# Predictions of a model fitted to DFT for known or invented materials

Within ML-DFT-r2SCAN, Hf2Au6In in No. 12 is found to have a crystal binding energy relative to isolated atoms of 4.42 eV per atom.
CuH25C19NO15 in No. 2 was studied in ML-r2SCAN+rVV10, where its crystal binding energy relative to isolated atoms equals 4.80 eV per atom.
Within ML-DFT-r2SCAN, YTOS in No. 139 is found to have a crystal binding energy relative to isolated atoms of 6.66 eV per atom.
Au4Cu3 in No. 148 was studied in ML-DFT-r2SCAN, where its crystal binding energy relative to isolated atoms equals 3.64 eV per atom.
CsZnHgHfO4 in No. 13 was studied in ML-DFT-r2SCAN, where its crystal binding energy relative to isolated atoms equals 4.66 eV per atom.
Hf4In4Ag12S5O15 in No. 4 was studied in ML-DFT-r2SCAN, where its crystal binding energy relative to isolated atoms equals 4.68 eV per atom.
C22H40Te4 in No. 2 was studied in ML-r2SCAN+rVV10, where its crystal binding energy relative to isolated atoms equals 4.23 eV per atom.
Within ML-DFT-r2SCAN, Ba16AlGa7C16N40 in No. 2 is found to have a crystal binding energy relative to isolated atoms of 5.41 eV per atom.
Within ML-DFT-r2SCAN, Lu2PdSi3 in No. 194 is found to have a crystal binding energy relative to isolated atoms of 5.32 eV per atom.
Within ML-DFT-r2SCAN, Sc2HfSn9 in P4/mmm is found to have a crystal binding energy relative to isolated atoms of 3.83 eV per atom.
Within ML-r2SCAN+rVV10, C8H20I4N2O2Pb in No. 15 is found to have a crystal binding energy relative to isolated atoms of 3.98 eV per atom.
Ce5TcO12 in No. 113 was studied in ML-DFT-r2SCAN, where its crystal binding energy relative to isolated atoms equals 6.68 eV per atom.
Within ML-DFT-r2SCAN, Rh3Sn2 in I4/mmm is found to have a crystal binding energy relative to isolated atoms of 4.96 eV per atom.
CsLuBiThTe2 in P4mm was studied in ML-DFT-r2SCAN, where its crystal binding energy relative to isolated atoms equals 4.16 eV per atom.
Within ML-DFT-r2SCAN, Mg9ScZr8C18 in No. 12 is found to have a crystal binding energy relative to isolated atoms of 5.99 eV per atom.
Within ML-r2SCAN+rVV10, Ti3C2O in No. 194 is found to have a crystal binding energy relative to isolated atoms of 7.20 eV per atom.
Within ML-DFT-r2SCAN, Ca21Al2Rh6 in No. 5 is found to have a crystal binding energy relative to isolated atoms of 3.14 eV per atom.
Within ML-DFT-r2SCAN, Bi2ZrS5 in No. 63 is found to have a crystal binding energy relative to isolated atoms of 4.00 eV per atom.
Co8AlSi2 in No. 167 was studied in ML-DFT-r2SCAN, where its crystal binding energy relative to isolated atoms equals 4.87 eV per atom.
Within ML-r2SCAN+rVV10, Ba2PtP in No. 160 is found to have a crystal binding energy relative to isolated atoms of 4.52 eV per atom.
Zr4AlSnN2 in P-6m2 was studied in ML-DFT-r2SCAN, where its crystal binding energy relative to isolated atoms equals 6.12 eV per atom.
Within ML-DFT-r2SCAN, Co3Pt5 in R-3m is found to have a crystal binding energy relative to isolated atoms of 5.43 eV per atom.
Within ML-r2SCAN+rVV10, Sn4TeSe6 in Cc is found to have a crystal binding energy relative to isolated atoms of 3.25 eV per atom.
Ca2Ag2CoO2Se2 in I4/mmm was studied in ML-DFT-r2SCAN, where its crystal binding energy relative to isolated atoms equals 4.31 eV per atom.